Predictions of a model fitted to DFT for materials that may not exist (not calculations):

Cu2CdInTe3Sb (Cm) by ML-HSE06 with spin-orbit coupling where it matters, averaged at 300 K, over all directions => ⟨mh*⟩ (HSE06) 0.37 m_0